Estimated by a model fitted to DFT

formula & theory & remark & result \\
\hline
Fm-3m Pt(100) on P63/mmc ScTe(10-10) & estimated r2SCAN+rVV10 & - & work of separation per unit area 2.65 J/m^2 \\
film of hexagonal Zr5Si3(10-11) on L21 Co2FeAl(110) & estimated r2SCAN+rVV10 & - & work of separation per unit area 3.35 J/m^2 \\
I41/amd Sn(110) on P4/nmm InBi(102) & estimated r2SCAN+rVV10 & - & work of separation per unit area 0.67 J/m^2 \\
film of hexagonal terbium(10-11) on cubic ZrRu(110) & estimated r2SCAN+rVV10 & - & work of separation per unit area 3.06 J/m^2 \\
R-3m B6As(10-11) on I41/a SrZnF4(112) & estimated r2SCAN+rVV10 & - & work of separation per unit area 2.21 J/m^2 \\
film of hexagonal carbon(0001) on cubic iron rhodium (110) & estimated r2SCAN+rVV10 & - & work of separation per unit area 0.57 J/m^2 \\
Fm-3m Co2MnGe(110) on Fm-3m Ir(110) & estimated r2SCAN+rVV10 & - & work of separation per unit area 5.09 J/m^2 \\
I4/mcm SrS2(112) on Pm-3m CsBr(110) & estimated r2SCAN+rVV10 & - & work of separation per unit area 0.76 J/m^2 \\
Pm-3m SmRh(100) on P42/mnm NiF2(100) & estimated r2SCAN+rVV10 & this method failed a lab check: work of separation & work of separation per unit area 1.74 J/m^2 \\
cobalt aluminide (110) coating on TiO2-terminated strontium titanate (001) (cubic perovskite type) & estimated r2SCAN+rVV10 & this method failed a lab check: a work of adhesion's change between two substrates & interface separation energy 1.48 J/m^2 \\
film of cubic bismuth stannate (110) on antiperovskite Na3OCl(110) & estimated r2SCAN+rVV10 & - & work of separation per unit area 1.07 J/m^2 \\
film of hexagonal hafnium diboride (11-20) on tetragonal molybdenum disilicide (101) & estimated r2SCAN+rVV10 & - & work of separation per unit area 3.72 J/m^2 \\
film of orthorhombic antimony selenide (100) on hexagonal lead iodide (0001) & estimated r2SCAN+rVV10 & - & work of separation per unit area 0.16 J/m^2 \\
film of β-Mo2N(101) on fcc copper(110) & estimated r2SCAN+rVV10 & - & work of separation per unit area 4.45 J/m^2 \\
Pm-3m ScPt3(111) on Pnna SnWO4(010) & estimated r2SCAN+rVV10 & this method failed a lab check: work of separation & work of separation per unit area 1.64 J/m^2 \\
film of titanium disilicide (010) (Cmcm) on hexagonal Nb4AlC3(0001) & estimated r2SCAN+rVV10 & - & work of separation per unit area 4.32 J/m^2 \\